Surrogate-model predictions

4H-SiC, antimony–chlorine complex (Sb_Si–Clᵢ) | ML-HSE | binding energy E_b for Fermi energy at mid-gap (positive = bound): -0.56 eV
zircon-type ZrSiO₄, lanthanum–tin complex (La_Si–Sn_Si) | ML-predicted HSE | binding energy E_b for La_Si• + Sn_Si× ⇌ (La_Si-Sn_Si)• (positive = bound): 0.2 eV
ferroelectric orthorhombic HfO₂, silver–oxygen complex (Ag_Hf–Oᵢ) | surrogate HSE | binding energy E_b for Ag_Hf′ + Oᵢ× ⇌ (Ag_Hf-Oᵢ)′ (positive = bound): 1.08 eV
monoclinic ZrO2 in P21/c, F on O's site next to In on Zr's site | ML-predicted HSE | binding energy E_b for F_O• + In_Zr′ ⇌ (F_O-In_Zr)× (positive = bound): 0.48 eV
cubic BAs in F4̄3m, No. 216, oxygen–cobalt complex (O_As–Coᵢ) | ML-predicted HSE | binding energy E_b for O_As′ + Coᵢ• ⇌ (O_As-Coᵢ)× (positive = bound): 1.58 eV
beta-Si₃N₄ in P6₃/m, No. 176, boron–gallium complex (B_Si–Ga_Si) | ML-predicted HSE | binding energy E_b for B_Si′ + Ga_Si′ ⇌ (B_Si-Ga_Si)′′ (positive = bound): -0.53 eV
GaN, carbon–tantalum complex (C_N–Ta_Ga) | estimated HSE | binding energy E_b for C_N′ + Ta_Ga• ⇌ (C_N-Ta_Ga)× (positive = bound): 0.79 eV
InGaZnO₄ in P2/m, No. 10, manganese–chromium complex (Mn_In–Crᵢ), an ordered alloy | ML-estimated HSE | binding energy E_b for neutral defects (positive = bound): 0.5 eV
ordered Hf₀.₅Zr₀.₅O₂ in Pc, No. 7, boron–fluorine complex (B_Zr–Fᵢ), an ordered alloy | surrogate HSE | binding energy E_b for B_Zr× + Fᵢ× ⇌ (B_Zr-Fᵢ)× (positive = bound): 1.55 eV
quartz (SiO₂) in P3₂21, No. 154, niobium–yttrium complex (Nb_Si–Y_Si) | ML-HSE | binding energy E_b for Nb_Si• + Y_Si• ⇌ (Nb_Si-Y_Si)•• (positive = bound): 0.25 eV
diamond-cubic Ge in Fd-3m, Ga on Ge's site next to interstitial Cr | surrogate HSE | binding energy E_b for Fermi energy at the valence band edge (positive = bound): 0.81 eV
beta-Ga₂O₃ in C2/m, No. 12, boron–zinc complex (B_Ga–Zn_Ga) | ML-HSE | binding energy E_b for Fermi energy at the conduction band edge (positive = bound): 0.17 eV
cubic In₂O₃, beryllium–gallium complex (Be_In–Ga_In) | ML-HSE | binding energy E_b for Be_In× + Ga_In× ⇌ (Be_In-Ga_In)× (positive = bound): 0.12 eV
cubic BN, beryllium–nickel complex (Be_B–Ni_B) | ML-estimated HSE | binding energy E_b for Be_B′ + Ni_B• ⇌ (Be_B-Ni_B)× (positive = bound): 0.82 eV
Si, cobalt–lithium complex (Coᵢ–Liᵢ) | surrogate HSE | binding energy E_b for Coᵢ× + Liᵢ• ⇌ (Coᵢ-Liᵢ)• (positive = bound): 0.13 eV
α-Al2O3 in R-3c, Ca on Al's site next to Sn on Al's site | surrogate HSE | binding energy E_b for Fermi energy at mid-gap (positive = bound): 0.62 eV
C in Fd3̄m, No. 227, hydrogen–sodium complex (Hᵢ–Naᵢ) | estimated HSE | binding energy E_b for neutral defects (positive = bound): 3.52 eV
rutile TiO₂, carbon–vacancy complex (C_O–V_O) | ML-estimated HSE | binding energy E_b for C_O•••••• + V_O•• ⇌ (C_O-V_O)•••••••• (positive = bound): -0.08 eV
HfSiO₄ in I4₁/amd, No. 141, indium–niobium complex (In_Hf–Nb_Hf) | ML-estimated HSE | binding energy E_b for In_Hf′ + Nb_Hf• ⇌ (In_Hf-Nb_Hf)× (positive = bound): 0.33 eV
AlN, hafnium–manganese complex (Hf_Al–Mnᵢ) | ML-predicted HSE | binding energy E_b for Hf_Al• + Mnᵢ•• ⇌ (Hf_Al-Mnᵢ)••• (positive = bound): -0.94 eV
rutile SnO₂ in P4₂/mnm, No. 136, germanium–indium complex (Ge_Sn–In_Sn) | surrogate HSE | binding energy E_b for Fermi energy at mid-gap (positive = bound): 0.07 eV
2H-WSe₂, chlorine–silicon complex (Cl_Se–Si_Se) | ML-HSE | binding energy E_b for Fermi energy at the conduction band edge (positive = bound): 0.85 eV
Si₂N₂O in Cmc2₁, No. 36, fluorine–selenium complex (F_O–Se_O) | ML-HSE | binding energy E_b for Fermi energy at the valence band edge (positive = bound): -0.42 eV
2H-MoS2 in P63/mmc, In on Mo's site next to Ta on Mo's site | ML-HSE | binding energy E_b for neutral defects (positive = bound): -0.13 eV
MgO, yttrium–manganese complex (Y_Mg–Mnᵢ) | estimated HSE | binding energy E_b for neutral defects (positive = bound): 1.19 eV
zinc-blende GaAs in F-43m, K on Ga's site next to interstitial Ni | surrogate HSE | binding energy E_b for K_Ga′′ + Niᵢ× ⇌ (K_Ga-Niᵢ)′′ (positive = bound): 0.34 eV
rhombohedral LaAlO3 in R-3c, Ge on Al's site next to interstitial Li | ML-predicted HSE | binding energy E_b for Ge_Al× + Liᵢ• + e⁻ ⇌ (Ge_Al-Liᵢ)× (positive = bound): 0.27 eV
InP, fluorine–titanium complex (F_P–Ti_In) | surrogate HSE | binding energy E_b for F_P• + Ti_In× ⇌ (F_P-Ti_In)• (positive = bound): 0.74 eV
zinc-blende AlAs in F-43m, interstitial Cl next to interstitial F | ML-estimated HSE | binding energy E_b for Clᵢ′ + Fᵢ′ ⇌ (Clᵢ-Fᵢ)′′ (positive = bound): 0.05 eV
rutile GeO₂ in P4₂/mnm, No. 136, nitrogen–strontium complex (N_O–Sr_Ge) | ML-predicted HSE | binding energy E_b for Fermi energy at mid-gap (positive = bound): -0.11 eV
hexagonal La₂O₃ in P3̄m1, No. 164, sodium–selenium complex (Na_La–Se_O) | ML-predicted HSE | binding energy E_b for Na_La× + Se_O•••••• ⇌ (Na_La-Se_O)•••••• (positive = bound): 2.75 eV